Within ML-r2SCAN meta-GGA, SrCo2Ni4 (P63/mmc) is found to have a free-carrier plasma frequency of 4.12 eV.
Within ML-r2SCAN meta-GGA, W3TiPt4 (Pmma) is found to have a free-carrier plasma frequency of 4.21 eV.
La₃In₃Ag₆Sn₄Ge₂ (P6₃/mmc, No. 194) was studied in ML-r2SCAN meta-GGA, where its free-carrier plasma frequency equals 2.76 eV.
Within ML-r2SCAN meta-GGA, Cs₃Pb₄F₁₂ (Im3̄m, No. 229) is found to have a free-carrier plasma frequency of 1.74 eV.
Within ML-r2SCAN meta-GGA, Pt₈Ge₂B (C2/m, No. 12) is found to have a free-carrier plasma frequency of 4.11 eV.
Zr₄Zn (I4/m, No. 87) was studied in ML-r2SCAN meta-GGA, where its free-carrier plasma frequency equals 3.39 eV.
Ti₄Co₃In₁₆ (P4/mmm, No. 123) was studied in ML-r2SCAN meta-GGA, where its free-carrier plasma frequency equals 2.24 eV.
Ca₅Ni₂ (C2/c, No. 15) was studied in ML-r2SCAN meta-GGA, where its free-carrier plasma frequency equals 2.40 eV.
Within ML-r2SCAN meta-GGA, V5Pd3 (P63/mcm) is found to have a free-carrier plasma frequency of 2.01 eV.
Ti₁₃W₄N₁₉ (P3̄m1, No. 164) was studied in ML-r2SCAN meta-GGA, where its free-carrier plasma frequency equals 3.73 eV.
Within ML-r2SCAN meta-GGA, SmCuP (P6₃/mmc, No. 194) is found to have a free-carrier plasma frequency of 3.27 eV.
Within ML-r2SCAN meta-GGA, ReSn₁₂ (P1, No. 1) is found to have a free-carrier plasma frequency of 2.50 eV.
Within ML-r2SCAN meta-GGA, Ir₃PtCu₂B₃ (R3m, No. 160) is found to have a free-carrier plasma frequency of 4.77 eV.
MgAg6Ge (P4/mmm) was studied in ML-r2SCAN meta-GGA, where its free-carrier plasma frequency equals 6.60 eV.
AcTh2P3 (Immm) was studied in ML-r2SCAN meta-GGA, where its free-carrier plasma frequency equals 4.45 eV.
In10GaSn4 (I4/m) was studied in ML-r2SCAN meta-GGA, where its free-carrier plasma frequency equals 5.41 eV.